Predictions of a model fitted to DFT for real and hypothetical materials (not first-principles results):

Compound & Space group & Theory & Conduction-band effective mass [mₑ] \\
\hline
I₄Zn₂SnSi & Amm2, no. 38 & ML-r2SCAN meta-GGA & 0.39 \\
Li2AuCrO4 & Pmn21 & ML-r2SCAN, without spin-orbit coupling, over all directions & 1.92 \\
K3UNb2O9 & P-3m1 & ML-r2SCAN+U & 1.07 \\
NaCuTe & P4/nmm, no. 129 & ML-r2SCAN meta-GGA & 0.159 \\
TiTaN3 & Pcca & ML-r2SCAN meta-GGA & 0.63 \\
C₂H₉Cl₂NZnO₄ & P2₁, no. 4 & ML-r2SCAN+U+rVV10 & 0.73 \\
CsNiNbO₂F₄ & C2, no. 5 & ML-r2SCAN+U & 14.6 \\
YSi₃O & P-3m1, no. 164 & ML-r2SCAN+rVV10 & 0.44 \\